Output of a DFT surrogate for materials that may not exist (not calculations).

We ran ML-DFT (r2SCAN) on AsO31Sr9Ta7Zn3 (space group P-3m1, #164) and found that its hole eff. mass is 1.9 m₀. When a NbIr contact to InGaAs2 (001) is calculated with ML-DFT (r2SCAN), the interfacial energy per unit area (γ_int) is 1.0 J m-2.